Read every value below as a machine-learned estimate of what the stated method would give, not as a calculation or measurement. Some random noise has been added.

Q: What is the ML-HSE06 pairing energy (neutral pair from neutral constituents, energy released on pairing) for Sc on Si's site next to interstitial Al in zinc-blende SiGe (F-43m, an ordered alloy)? A: 3.3 eV.
Our ML-HSE06 estimate of the full dissociation energy (cost of separating the cluster into a vacancy and individual dopants, all neutral) for the AsGeV complex in Si is 2.4 eV.
We report the ML-HSE06 Eb (positive means attraction) for neutral defects for the silver–rhenium complex (Ag(Si)–Re(Si)) in diamond cubic silicon as 0.3 eV.
Modelling Hf on Ge's site next to interstitial Ta in zinc-blende SiGe (F-43m, an ordered alloy) with ML-HSE06, one finds that the pair binding energy (neutral pair from neutral constituents, positive if bound) is about 1.3 eV.
Entry for Ta at an interstitial site bound to a vacancy with four Te on neighbouring lattice sites in germanium (remark: all defects neutral): ML-HSE06 interstitial-to-cluster binding energy = 1.7 eV.
